Predictions of a model fitted to DFT for real and hypothetical materials (not calculations).

crystal & theory & remark & work of separation [J m-2] \\
\hline
CuPd(110) in contact with orthorhombic perovskite-type CaSnO$_{3}$(001) & ML-r2SCAN+rVV10 & this method failed a lab check & 1.55 \\
Ir(111) on NbC(001) (rock salt structure) & ML-r2SCAN+rVV10 & this method failed a lab check & 3.54 \\
Hf(0001) in contact with V-terminated cubic perovskite-type SrVO$_{3}$(001) & ML-r2SCAN+rVV10 & this method failed a lab check & 4.21 \\
Rh(111) in contact with rock salt-type BaO(110) & ML-r2SCAN+rVV10 & this method failed a lab check & 1.33 \\
Cd(0001) on Si-ended CoSi(111) (FeSi structure) & ML-r2SCAN+rVV10 & this method failed a lab check & 1.79 \\
Hf(0001) in contact with δ-MoN-type MoN(10−11) & ML-r2SCAN+rVV10 & this method failed a lab check & 4.95 \\
Na(110) in contact with rock salt-type MgO(001) & ML-r2SCAN+rVV10 & this method failed a lab check & 0.29 \\
Cu$_{3}$Au(111) in contact with Si-terminated W5Si3-type W$_{5}$Si$_{3}$(110) & ML-r2SCAN+rVV10 & this method failed a lab check & 2.74 \\
Ga(010) in contact with Sr-terminated orthorhombic perovskite-type SrZrO$_{3}$(101) & ML-r2SCAN+rVV10 & this method failed a lab check & 1.11 \\
Ru(0001) in contact with calcite-type MgCO$_{3}$(10−14) & ML-r2SCAN+rVV10 & this method failed a lab check & 0.69 \\
Co(0001) on Ga2O3(01−12) (corundum structure) & ML-r2SCAN+rVV10 & this method failed a lab check & 1.79 \\
NiAl(110) in contact with fluorite-type CaF$_{2}$(111) & ML-r2SCAN+rVV10 & this method failed a lab check & 0.44 \\
TiN(001) on LaGaO3(010) (orthorhombic perovskite structure) & ML-r2SCAN+rVV10 & this method failed a lab check & 2.12 \\
Ca(111) on In2O3(11−20) (corundum structure) & ML-r2SCAN+rVV10 & this method failed a lab check & 3.11 \\
Mg(0001) on Nb2O5(100) (B-type pentoxide structure) & ML-r2SCAN+rVV10 & this method failed a lab check & 1.61 \\
Al$_{3}$Sc(111) in contact with HfO$_{2}$(100) (polar orthorhombic hafnia type) & ML-r2SCAN+rVV10 & this method failed a lab check & 1.43 \\
Rh(001) in contact with α-MoB-type MoB(110) & ML-r2SCAN+rVV10 & this method failed a lab check & 4.83 \\
K(110) in contact with rock salt-type KCl(110) & ML-r2SCAN+rVV10 & this method failed a lab check & 0.19 \\
Cu(001) in contact with C-terminated antiperovskite-type Ti$_{3}$AlC(111) & ML-r2SCAN+rVV10 & this method failed a lab check & 3.69 \\
Sn(100) in contact with ilmenite-type ZnTiO$_{3}$(0001) & ML-r2SCAN+rVV10 & this method failed a lab check & 0.69 \\
W(110) in contact with thortveitite-type Sc$_{2}$Si$_{2}$O$_{7}$(110) & ML-r2SCAN+rVV10 & this method failed a lab check & 1.36 \\
Pt(001) in contact with antifluorite-type Na$_{2}$O(111) & ML-r2SCAN+rVV10 & this method failed a lab check & 0.92 \\
Be(0001) in contact with lithium metasilicate-type Li$_{2}$SiO$_{3}$(100) & ML-r2SCAN+rVV10 & this method failed a lab check & 0.34 \\
Ir(001) in contact with fluorite-type PbF$_{2}$(110) & ML-r2SCAN+rVV10 & this method failed a lab check & 0.86 \\